Estimated by a model fitted to DFT

ML-DFT (r2SCAN) predicts that diffusion of the Lu_Ni-Vac_Ni complex in NiSi (space group #62) (orthorhombic) has a migration barrier of 2.53 eV.
ML-predicted hybrid DFT (HSE06) gives Mg on Ge's site next to Mo on Ge's site in α-quartz GeO2 (space group P3121) an E_b (positive if bound) for Mg_Ge^2- + Mo_Ge^+ ⇌ (Mg_Ge-Mo_Ge)^- of 1.95 eV.
estimated hybrid DFT (HSE06) gives the Mg_B–Ca_B pair in zinc-blende BAs (remark: shallow levels aren't counted) a (-/2-) level relative to the valence band maximum of 1.08 eV.
surrogate hybrid DFT (HSE06) gives Ca on Ti's site next to a vacancy of Sr in tetragonal SrTiO3 (space group I4/mcm) (remark: shallow levels aren't counted) a (0/2-) level relative to the valence band maximum of 0.77 eV.